Machine-learning estimates, not calculations

## c-elemental silicon, vacancy–Ni complex (Va_{Si}–Ni_{i})
ML-hybrid DFT (HSE06) results
pairing energy (positive means attraction) for Va_{Si}⁺ + Ni_{i}⁰ ⇌ (Va_{Si}–Ni_{i})⁺: 1.3 eV